Machine-learned estimates follow: all values approximate what the named method would give, and none is a calculation or measurement. Some random noise has been added.

If you need the segregation energy (dopant energy at the best interface site minus that inside the semiconductor) for a single F interstitial at the Mo3Si/Ge(001) interface (remark: an idealized interface), ML-predicted r2SCAN gives about -1.3 eV.
The ML-predicted r2SCAN functional places the dopant segregation energy (positive if the dopant prefers the semiconductor interior to every interface site) for a single Sc interstitial at the VGe2/Si(001) interface (remark: an idealized interface) at -2.6 eV.
Within the ML-predicted r2SCAN approximation, the segregation energy (energy change on moving the dopant from inside the semiconductor to its most stable interface site) for Ag at an interstitial site where Pd2Ge meets Ge(111) (remark: an idealized interface) takes the value -2.05 eV.
What does ML-predicted r2SCAN give for the interfacial dopant segregation energy of P occupying one Si site at the SiGe(001) face beneath a layer of ScAg (remark: an idealized interface)? -1.40 eV.
With exchange and correlation described by ML-predicted r2SCAN, the dopant segregation energy for H at an interstitial site placed at the ErAs (rock salt)-on-Si(001) interface (remark: an idealized interface) is -1.50 eV.
In this work, the segregation energy (minimum dopant energy over interface sites minus its energy within the semiconductor) for the Mn_i defect at the interface of Pt2Sn3 on Si(110) (remark: an idealized interface) at the ML-predicted r2SCAN level is -1.1 eV.
